# A fitted model's guesses

When Mg on Al's site in Al8As7P (F-43m) (in the growth that favours it most) is calculated with ML-r2SCAN with HSE06 band edges (remark: further charges may be stable), the midgap formation energy is 0.54 eV.
We ran ML-r2SCAN with HSE06 band edges on the P_S defect in Cu2ZnSiTe3S (Cm) (in the growth that favours it most) (remark: further charges may be stable) and found that its midgap formation energy is 0.38 eV.
When the H_i defect in Zn2Si2AsP3 (C2) (in the growth that favours it most) is calculated with ML-r2SCAN with HSE06 band edges (remark: further charges may be stable), the midgap formation energy is 1.74 eV.
When Sn on As's site in Ca5Ga2As6 (Pbam) (in the growth that favours it most) is calculated with ML-r2SCAN with HSE06 band edges (remark: further charges may be stable), the midgap formation energy is 0.96 eV.
We ran an ML model of the study of a defect (r2SCAN, against HSE06's band edges) on the C_O defect in polar orthorhombic ZrO2 (remark: further charges may be stable) and found that its defect formation energy at mid-gap under the most favorable growth conditions is 3.90 eV.
When the Rh_Be defect in BeO (P63mc) (in the growth that favours it most) is calculated with ML-r2SCAN with HSE06 band edges (remark: further charges may be stable), the midgap formation energy is 4.00 eV.
We ran ML-r2SCAN+rVV10 with HSE06 band edges on the Si_Ga defect in GaAl4Sb5 (Imm2) (in the growth that favours it most) (remark: further charges may be stable) and found that its midgap formation energy is 0.82 eV.
When interstitial Re in Cs2ReCl5F (I4mm) (in the growth that favours it most) is calculated with ML-r2SCAN+rVV10 with HSE06 band edges (remark: further charges may be stable), the midgap formation energy is 4.11 eV.